Compound; Symmetry; System; Method; Solution energy referenced to the solute's elemental chemical potential [eV]
W; R-3m; dilute Cu solute; ML-r²SCAN+rVV10; 1.61